Surrogate-model predictions

| Compound | Space group | Case | Method | Result |
|---|---|---|---|---|
| polar orthorhombic hafnium(IV) oxide | Pca2<sub>1</sub> | diffusion of interstitial W, charge state +1 | ML-estimated r2SCAN | migration barrier 2.6 eV |
| 4H-carborundum | - | complex formed by a substitutional F impurity at the Si site and a substitutional S impurity at the C site | estimated HSE06 | complex binding energy (F<sub>Si</sub><sup>0</sup> + S<sub>C</sub><sup>2+</sup> ⇌ (F<sub>Si</sub>-S<sub>C</sub>)<sup>2+</sup>, positive if bound) 2.14 eV |